Estimates, from a fitted model

# ML-estimated Debye temperature [K]
K2CdB2Cl10 = 170
LaPb = 180
P2_1/c Tl2BaC4O4 = 190
CeTa4Sb12 = 270
MoCl2O2 = 220
SrNi1.52Co0.48As2 = 240
Bi2VSe4 = 170
Ge11H7 = 260
Ag0.9Hg0.1Cl = 130
NiBi0.34As1.66 = 300
Fe2CoPt = 310
Ir2Pb = 190
Cl3SP = 160
TeSeCl = 160
TmPd8Co4 = 300
Fm-3m VGeAu2 = 160